Calculated results with some random noise added

{"formula": "wurtzite GaN", "case": "extra F atom between lattice sites and an empty Ga lattice site on neighbouring sites", "xc": "approximate HSE06", "remark": "v_Ga–F_i(0) can rearrange into a lower defect; v_Ga–F_i can rearrange into a lower defect; F_i can rearrange into a lower defect", "fixed-charge binding energy for v_Ga(+1) + F_i(-1) → v_Ga–F_i(0) [eV]": 2.74}
{"formula": "monoclinic HfO2", "case": "C_O-Cu_i complex", "xc": "approximate HSE06", "remark": "a level of C_O–Cu_i may be missing", "binding energy for all-neutral constituents [eV]": 3.81}
{"formula": "α-quartz SiO2", "case": "S on O's site next to interstitial Na", "xc": "approximate HSE06", "energy of the 0/-1 transition above the valence band top [eV]": 5.63}
{"formula": "beta-Ga2O3", "sg": "C2/m", "case": "nearest-neighbour configuration of a single Zr atom replacing Ga and the C_O substitutional defect", "xc": "approximate HSE06", "remark": "C_O–Zr_Ga(+4) has rearranged away from the named sites; C_O–Zr_Ga(+4) may not be converged", "transition level above valence band (+4/+1) [eV]": 1.56}
{"formula": "α-Al2O3", "sg": "R-3c", "case": "Zn_Al substitution beside a Ca atom occupying an Al site", "xc": "approximate HSE06", "pair binding energy at total charge 0 [eV]": 0.73}
{"formula": "4H-SiC", "case": "Cl on interstitial sites [+1]", "xc": "approximate r2SCAN", "energy barrier for diffusion (excluding formation) (within the (0 0 1) plane) [eV]": 2.01}
{"formula": "Hf0.5Zr0.5O2 in hafnia's polar orthorhombic form, with Hf and Zr in alternate (001) planes", "case": "W on Hf's site next to interstitial H", "xc": "approximate HSE06", "pair binding energy for a Fermi level at the host's own trapped hole's level [eV]": -0.31}